Calculated results with some random noise added

[approximate DFT-HSE06] 4H-SiC, B_C-Cl_C associate: association energy for (B_C-Cl_C) (q = +2) formed from B_C (q = -1) + Cl_C (q = +3) (> 0 is attractive) = 1.71 eV
[approximate DFT-HSE06] c-Si, Ga_Si-Ga_Si associate: association energy for (Ga_Si-Ga_Si) (q = 0) formed from Ga_Si (q = -1) + Ga_Si (q = -1) + 2 h⁺ (> 0 is attractive) = 0.76 eV
[approximate DFT-HSE06] monoclinic HfO2 (P2_1/c), La_Hf-W_Hf associate (remark: some electrons of La_Hf–W_Hf(-4) may be the host's own; some electrons of W_Hf(-3) may be the host's own): association energy for (La_Hf-W_Hf) (q = -4) formed from La_Hf (q = -1) + W_Hf (q = -3) (> 0 is attractive) = -0.36 eV
[approximate DFT-HSE06] low quartz (SiO2), Zr_Si-F_i associate (remark: Zr_Si–F_i can rearrange into a lower defect; F_i can rearrange into a lower defect): association energy for (Zr_Si-F_i) (q = 0) formed from Zr_Si (q = 0) + F_i (q = 0) (> 0 is attractive) = 1.08 eV